Surrogate-model predictions

Formula  Method  Remark  Work of separation [J/m^2]
nickel bromide (0001)/6H silicon carbide (0001)A  surrogate r²SCAN+rVV10  -  0.55
R-3m As(0001) on Fm-3m RbF(100)  surrogate r²SCAN+rVV10  this method failed a lab check: work of separation  0.18
iron(100)/copper germanium telluride (121)  surrogate r²SCAN+rVV10  -  2.25
thorium monotelluride (110)/LaAsTe(001)  surrogate r²SCAN+rVV10  this method failed a lab check: work of separation  1.12
TiW(110) [bcc (110)]/Ba₂ZnAs₂(010)  surrogate r²SCAN+rVV10  this method failed a lab check: work of separation  1.41
P213 PtAl(111) on P63/mmc Nd(0001)  surrogate r²SCAN+rVV10  -  3.29
Im-3m Cr(110) on I-42d ZnSnAs2(110)  surrogate r²SCAN+rVV10  this method failed a lab check: work of separation  2.48
O-terminated PdCoO₂(0001) with a lead(001) overlayer  surrogate r²SCAN+rVV10  this method has passed no lab check, and failed one on pairs that react  2.31
TaMoN(001)/Pd₄Se(110)  surrogate r²SCAN+rVV10  -  2.37
HfGeTe₄(010)/RbSmO₂(101̄4)  surrogate r²SCAN+rVV10  -  0.46
yttrium dihydride (110)/aluminum(111)  surrogate r²SCAN+rVV10  -  1.52
platinum silicide (011) with a nickel(001) overlayer  surrogate r²SCAN+rVV10  this method has passed no lab check, and failed one on pairs that react  3.66
NbGa₃(101)/triiron silicide (100)  surrogate r²SCAN+rVV10  -  3.75
R-3m RbLaS2(0001) on R-3m KErTe2(0001)  surrogate r²SCAN+rVV10  -  1.03
P4/mmm NbRu(101) on C2/m Ga2O3(100)  surrogate r²SCAN+rVV10  this method failed a lab check: work of separation  1.87
Ti₃AlN(111)/hexagonal boron nitride (0001)  surrogate r²SCAN+rVV10  this method failed a lab check: work of separation  0.39
thorium tetrachloride (101)/silver aluminum selenide (110)  surrogate r²SCAN+rVV10  -  0.46
Ti-terminated calcium titanate (010) with an iridium(001) overlayer  surrogate r²SCAN+rVV10  this method failed a lab check: a work of adhesion's change between two substrates  2.13